Estimated by a model fitted to DFT

I4/mmm ZrH2(101) on Pnma NiSi(111) by ML-r2SCAN+rVV10 → work of separation 2.8 J/m²
R-3m RbHoSe2(10-14)/I-42d AgGaTe2(110) by ML-r2SCAN+rVV10 → work of separation 0.4 J/m²
R-3m NaLuS2(10-14) on I41/a BaWO4(001) by ML-r2SCAN+rVV10 → work of separation 0.9 J/m²
Pm-3m NiAl(111)/R-3m BaSiF6(10-10) by ML-r2SCAN+rVV10 (remark: this method failed a lab check: work of separation) → work of separation 0.4 J/m²
Cmcm ScGe2(010)/Fm-3m La(110) by ML-r2SCAN+rVV10 → work of separation 2.8 J/m²
Fm-3m Ni(100)/Fm-3m NdTe(100) by ML-r2SCAN+rVV10 → work of separation 2.5 J/m²
I-43d Cu15Si4(100)/P4/nmm ThOTe(001) by ML-r2SCAN+rVV10 (remark: this method failed a lab check: work of separation) → work of separation 0.8 J/m²
Pm-3m ScPt(110) on Fm-3m RbH(100) by ML-r2SCAN+rVV10 (remark: this method failed a lab check: work of separation) → work of separation 0.7 J/m²
Im-3m Ta(100)/Fd-3m Si(100) by ML-r2SCAN+rVV10 (remark: this method failed a lab check: work of separation) → work of separation 4.4 J/m²
I4/m Ti4O5(001)/Pm-3m TlBr(110) by ML-r2SCAN+rVV10 (remark: this method failed a lab check: work of separation) → work of separation 0.8 J/m²
Pbcn W2C(010)/Fm-3m Cu(111) by ML-r2SCAN+rVV10 → work of separation 4 J/m²
Fm-3m YH2(111) on C2/m NbSb2(10-1) by ML-r2SCAN+rVV10 → work of separation 1.5 J/m²
Fm-3m PbSe(110)/Fd-3m ZnGa2O4(110) by ML-r2SCAN+rVV10 → work of separation 0.9 J/m²
P6_3/mmc Tm(10-10)/P2_1/m HfTe3(001) by ML-r2SCAN+rVV10 → work of separation 2.1 J/m²
Immm CsS(101) on I41/amd TiO2(101) by ML-r2SCAN+rVV10 → work of separation 0.6 J/m²
Fm-3m ScAs(100)/Pnma CoB(110) by ML-r2SCAN+rVV10 → work of separation 2.6 J/m²
Fm-3m Cu(111)/Cmcm InI(010) by ML-r2SCAN+rVV10 (remark: this method failed a lab check: work of separation) → work of separation 1 J/m²
Pnma SrIn2O4(001)/Fm-3m RbCl(100) by ML-r2SCAN+rVV10 → work of separation 0.6 J/m²
Sr(111)/rutile-structured RuO2(110) interface by ML-r2SCAN+rVV10 (remark: this method has passed no lab check, and failed one on pairs that react) → work of separation 3.4 J/m²
Pm-3m NbO(110)/Fm-3m Fe3Al(100) by ML-r2SCAN+rVV10 → work of separation 3.1 J/m²
P4_2/mnm MoO2(100)/Fm-3m Al(110) by ML-r2SCAN+rVV10 → work of separation 1.8 J/m²
P-6m2 NbN(10-10)/F-43m ScNiSb(110) by ML-r2SCAN+rVV10 (remark: this method failed a lab check: work of separation) → work of separation 1.9 J/m²
Fm-3m Pd(100) on R-3m NaYS2(10-14) by ML-r2SCAN+rVV10 (remark: this method failed a lab check: work of separation) → work of separation 1.6 J/m²
Pm-3m SrTiO3(100)/F-43m GaP(110) by ML-r2SCAN+rVV10 → work of separation 0.8 J/m²
I4/mmm BaO2(001) on P63/mmc SrAgP(0001) by ML-r2SCAN+rVV10 → work of separation 0.8 J/m²
P6/mmm YbSi2(11-20)/P6_3/mmc Tc(10-10) by ML-r2SCAN+rVV10 → work of separation 3.6 J/m²
P6/mmm FeSn(10-10)/P4/mbm Nb3B2(111) by ML-r2SCAN+rVV10 → work of separation 3.8 J/m²
Pm-3m HoRh(110)/P4/mbm Mo3B2(100) by ML-r2SCAN+rVV10 → work of separation 3.7 J/m²
P4_2/mnm GeO2(100)/Fdd2 PtF4(010) by ML-r2SCAN+rVV10 → work of separation 0.5 J/m²
R-3c Ni3C(01-12)/Fm-3m CeO2(111) by ML-r2SCAN+rVV10 (remark: this method failed a lab check: work of separation) → work of separation 2 J/m²
Cmcm Hf3AlN(001)/P2_1/c Co2Al9(001) by ML-r2SCAN+rVV10 → work of separation 3.2 J/m²
Pm-3m TiRe(111)/P-1 HfZrO4(001) [baddeleyite (001)] by ML-r2SCAN+rVV10 (remark: this method failed a lab check: work of separation) → work of separation 2.6 J/m²